Properties predicted by machine learning for known or invented materials (not first-principles results)

ML-r²SCAN+rVV10 run on Ca4Bi7BS16 (Pnma) finished: average electron effective mass = 0.59 m0
ML-DFT (r2SCAN) run on Sn8Pb3O2 (C2/m) finished: G = 11.5 GPa
ML-r²SCAN+rVV10 run on Pt(111) on Ta-terminated tungsten carbide-structured TaN(0001) (remark: this method failed a lab check) finished: interfacial cleavage energy = 6.30 J/m^2
ML-DFT (r2SCAN) run on (110) cobalt diselenide surface (Pbcn) finished: vacuum work function = 5.31 eV
ML-r²SCAN+U run on Nd2V2Te7 (R3c) finished: average electron effective mass = 1.53 m0
an ML model of a dielectric-dependent hybrid + SOC run on interface of NaNbO3 with Ba0.5Pb0.5SnO3 on a (001) PbHfO3 substrate (remark: this method failed a lab check) finished: valence-band edge of NaNbO3 above that of Ba0.5Pb0.5SnO3 = 0.31 eV
ML-DFT (r2SCAN) run on Sr2Ni4Sb4RuRh2 (Pmma) finished: plasma energy = 2.92 eV
ML-HSE06 + SOC run on interface of Si with SiGe (Ge fraction 0.53125) on a (110) Ge substrate (remark: this method failed a lab check) finished: valence-band edge of Si above that of Si0.46875Ge0.53125 = -0.27 eV